{"compound": "sodium yttrium tetrafluoride", "space_group": "P21/c", "method": "ML-r²SCAN shifted to the HSE06 gap", "static refractive index n(0)": 1.450}
{"compound": "BaCrS2F", "space_group": "P21/m", "method": "ML-r²SCAN", "d ln M/d ln V": 0.23}
{"compound": "La8CoIrPd2", "space_group": "P2/m", "method": "ML-r²SCAN", "universal anisotropy index A^U": 0.85}
{"compound": "ScIrAl5", "space_group": "P4/mmm", "method": "ML-r²SCAN", "phonon free energy at 200 K [meV atom⁻¹]": 30.7}
{"compound": "CrSi7B28Mo28Pd4", "space_group": "P-4m2", "method": "ML-r²SCAN", "ħω_p (intraband, unscreened) [eV]": 3.33}
{"compound": "Mo-terminated SrMoO3(001) (cubic perovskite structure) covered by TiN(001)", "method": "ML-r²SCAN+rVV10", "remark": "this method failed a lab check", "contact angle (CA) [degrees]": 79}
{"compound": "Ca3V2Ge3", "space_group": "P63/mcm", "method": "ML-r²SCAN", "cohesive energy with SOC [eV per atom]": 3.88}
{"compound": "Sc5Cu2Bi", "space_group": "I4/mcm", "method": "ML-r²SCAN", "ħω_p,min [eV]": 1.75}
{"compound": "Zr2BeAsPt3", "space_group": "R3m", "method": "ML-r²SCAN", "ε″ (interband, 0.75 eV)": 26.3}
{"compound": "LiBaSbS3", "space_group": "P21/c", "method": "ML-r²SCAN+rVV10 and r²SCAN", "polaron mass for holes [mₑ]": 2.12}
{"compound": "AgMnF6", "space_group": "P-1", "system": "at 300 K", "method": "ML-r²SCAN+U", "κ_lat (c axis) [W/mK]": 3.52}
{"compound": "MgAlSiH", "space_group": "P3m1", "method": "ML-r²SCAN", "largest thin-film piezoelectric coefficient e_31,f [C/m2]": 0.73}
{"compound": "Sr4Y7Te3AuSe7", "space_group": "P3m1", "method": "ML-r²SCAN+rVV10", "spectral reflectance R(λ) at 650 nm [%]": 31.0}
{"compound": "YHfSi2O7", "space_group": "C2", "system": "at 300 K", "method": "ML-r²SCAN+U", "median lifetime of heat-carrying phonons [ps]": 12.2}
{"compound": "ordered LiGaTe1.5Se0.5", "space_group": "Pc", "method": "ML-r²SCAN+rVV10", "predicted E_gap with SO coupling [eV]": 1.93}
{"compound": "Fe4GeIr2Au", "space_group": "I-4m2", "method": "ML-r²SCAN", "electron spin polarisation at ε_F [%]": -37}